Task: estimate the ML-r2SCAN result for LaMg3Ga2 [Immm].
Answer: interband ε_2 at 1.5 eV 37